Machine-learning estimates, not calculations

Formula	Functional	Remark	Work of separation [J m-2]
C2221 BaNb2O6(010) on F-43m TiPtSn(110)	ML-r2SCAN+rVV10	-	1.51
cubic AuZn(100)/monoclinic InTaO4(010) junction	ML-r2SCAN+rVV10	this method failed a lab check: work of separation	1.63